Estimated by a model fitted to DFT

Formula & Method & Remark & Work of separation [J/m²] \\
\hline
Ta-terminated ε-Fe2N-structured ditantalum nitride (10−11) with a copper (111) overlayer & estimated r2SCAN+rVV10 & this method has passed no lab check, and failed one on pairs that react & 3.89 \\
bismite-structured bismuth oxide (010) with a zirconium (0001) overlayer & estimated r2SCAN+rVV10 & this method failed a lab check: a work of adhesion's change between two substrates & 3.55 \\
dititanium carbide (110) on a hexagonal niobium nitride (10-12) substrate & estimated r2SCAN+rVV10 & - & 4.45 \\
P-3m1 PdTe2(0001) on R-3m RbDyS2(0001) & estimated r2SCAN+rVV10 & this method failed a lab check: work of separation & 0.34 \\
TiGa3 (101) on a Ti2GaC (0001) substrate & estimated r2SCAN+rVV10 & - & 3.76 \\
tantalum nitride (10-10) (P-62m) on a CaSnF6 (01-12) substrate & estimated r2SCAN+rVV10 & this method failed a lab check: work of separation & 3.02 \\
tungsten disilicide (101) on a LSO (20-1) substrate & estimated r2SCAN+rVV10 & this method failed a lab check: work of separation & 1.39 \\
P63/mmc ZrNi3(0001) on F-43m AgI(111)B & estimated r2SCAN+rVV10 & this method failed a lab check: work of separation & 1.61 \\
silicon carbide (110) (F-43m) on a tin disulfide (0001) substrate & estimated r2SCAN+rVV10 & - & 0.86 \\
tin (100) on a PdHg (110) substrate & estimated r2SCAN+rVV10 & - & 1.63 \\
LaPt2 (110) on a potassium hexachloroplatinate (110) substrate & estimated r2SCAN+rVV10 & this method failed a lab check: work of separation & 2.01 \\
Fd-3m Mg2GeO4(111) on Fm-3m Ba2MgWO6(111) & estimated r2SCAN+rVV10 & - & 3 \\
P-62m Pd2Si(0001) on Fm-3m Cs2GeF6(111) & estimated r2SCAN+rVV10 & this method failed a lab check: work of separation & 0.36 \\
cesium chloride (110) on a palladium diselenide (001) substrate & estimated r2SCAN+rVV10 & - & 0.32 \\
cobalt disilicide (110) on a silver indium telluride (110) substrate & estimated r2SCAN+rVV10 & this method failed a lab check: work of separation & 1.31 \\
titanium nickel tin (110) on a gallium antimonide (100) substrate & estimated r2SCAN+rVV10 & - & 1.95 \\
Ta4AlC3 (0001) on a silver aluminum sulfide (103) substrate & estimated r2SCAN+rVV10 & this method failed a lab check: work of separation & 2.46 \\
vanadium aluminum carbide (0001) on a titanium(III) oxide (0001) substrate & estimated r2SCAN+rVV10 & - & 3.2 \\
Fm-3m Au(110) on I4/mmm NbGa3(112) & estimated r2SCAN+rVV10 & - & 2.35 \\
hexagonal boron nitride (0001) on a barium germanate (001) substrate & estimated r2SCAN+rVV10 & - & 0.43 \\
Ti5Se4 (110) on a platinum (111) substrate & estimated r2SCAN+rVV10 & - & 2.5 \\
P4/mmm NbRu(101) on Cmcm BaZnOS(110) & estimated r2SCAN+rVV10 & this method failed a lab check: work of separation & 2.57 \\
RbAgO (110) on a MgTe2O5 (010) substrate & estimated r2SCAN+rVV10 & - & 0.7 \\
niobium monoboride (010) on a thallium iodide (001) substrate & estimated r2SCAN+rVV10 & this method failed a lab check: work of separation & 1.41 \\